Estimates for ideal, clean interfaces

Compound  Theory  Remark  Work of separation [J/m²]
PtSn$_2$(111) [Fm$\bar{3}$m] covered by Ti$_3$O(0001) [P$\bar{3}$1c]  surrogate r²SCAN+rVV10  -  2.77
Pnma ZrPtGe(101) on Fm-3m Au(111)  surrogate r²SCAN+rVV10  -  2.53
Fm-3m Ir(100) on P42/mnm MgSb2O6(001)  surrogate r²SCAN+rVV10  this method failed a lab check: work of separation  3.07
CaHCl(001) [P4/nmm] covered by TiTe$_2$(0001) [P$\bar{3}$m1]  surrogate r²SCAN+rVV10  this method failed a lab check: work of separation  0.19
Ta$_3$B$_2$(110) [P4/mbm] covered by Ca(111) [Fm$\bar{3}$m]  surrogate r²SCAN+rVV10  -  2.66
Ca$_3$BN$_3$(110) [P4/mmm] covered by Tb(0001) [P6$_3$/mmc]  surrogate r²SCAN+rVV10  this method failed a lab check: work of separation  1.71
Pmmn RuB2(100) on P-6m2 WC(10-10)  surrogate r²SCAN+rVV10  -  4.15
Ag$_2$F(10$\bar{1}$0) [P$\bar{3}$m1] covered by TiSi$_2$(111) [Fddd]  surrogate r²SCAN+rVV10  -  1.71